Estimates, from a fitted model

# ML-estimated mean atomic volume [Å³/atom]; ML-estimated bulk modulus [GPa]; ML-estimated Debye temperature Θ_D [K]
ScH6ClO4 [C2/c] is 10.77, 28.6, 360
Sb2CS2O2F2 is 18.83, 15.0, 190
Ca5Ga3F19 [I4cm] is 13.18, 66, 400
Al4LuO7Sr [P31c] is 13.14, 116, 490
PbSn0.6Ti0.4O3 is 13.27, 109, 310
CSiTa3 is 14.16, 256, 390
BiCs3CuSe9 is 32.7, 17.6, 140
Pr3HGe2O8 is 13.50, 122, 390
P14Sr3 is 23.1, 25.4, 260
GdGePr is 27.5, 56, 230
SrBiH3O5 [Pbcn] is 11.80, 55, 310
AlH2O5RbSi is 12.13, 48.2, 440
La0.1Tb0.9 is 32.2, 38.3, 160
As6Ba3F6O24V2 is 14.49, 38.9, 310
CGe2Mo2Pr is 16.60, 151, 350
Ba3In5 is 33.8, 30.4, 180
DyI4 is 43.1, 13.1, 110
Ag0.96Hg0.04H4C2S2N3 is 13.33, 12.2, 200
ClGd2O is 19.92, 74, 260
YMn3.2Mg0.8Cu3O12 is 9.68, 197, 590
CaNiSn is 21.3, 68, 280
Ca10Mg2P9 is 23.5, 53, 400
BaLiNdSe3 [P2_1/c] is 27.3, 43.4, 230
S4SiTl4 is 26.9, 20.0, 120
Ba5Br2O9P2 is 19.39, 54, 270
K2Se3Zr is 30.5, 22.3, 180
O6H4Cl4.98Br0.02Lu2Se4 [R-3] is 18.48, 19.4, 190
BaGd3O is 28.3, 50, 210
Li6Eu5Ge9 is 21.3, 44.8, 250
AgP2Y is 18.83, 92, 350
C5ClCuINO4 is 18.03, 12.9, 200
Al3Li3O9Sc2 is 10.19, 127, 730